Rough figures, taken from calculations and perturbed at random

approximate HSE06 hybrid DFT predicts that a pair made of Lu substituting for Hf and Ti substituting for Hf in monoclinic HfO₂ has a binding energy (positive if they attract) (Lu_Hf(0) + Ti_Hf(0) → Lu_Hf–Ti_Hf(0)) of -0.09 eV.
approximate HSE06 hybrid DFT predicts that a pair made of substitutional B and C at an interstitial site in diamond cubic Si has a binding energy (positive if they attract) (B_Si(-1) + C_i(0) → B_Si–C_i(-1)) of 1.32 eV.